ML-r²SCAN+rVV10 gives amorphous Si-B-O-N (cation ratio Si:B = 78:22, N/(N+O) = 0.41) (remark: a learned potential made the glass) a modulus of elasticity of 119 GPa.

ML-r²SCAN+rVV10 gives UCr₃C(0 1 0) surface (Pnnm) a surface energy of 2.57 J/m².

ML-r²SCAN+rVV10 gives amorphous Si₀.₅₆B₀.₃₅Li₀.₀₉Ox (remark: a learned potential made the glass) an energy of formation of -2.80 eV atom⁻¹.

ML-r²SCAN+rVV10 with HSE06 band edges predicts that a Ru (10-10) contact to ML ZrSe₃ (remark: this method failed a lab check) has an electron Schottky barrier of 0.16 eV.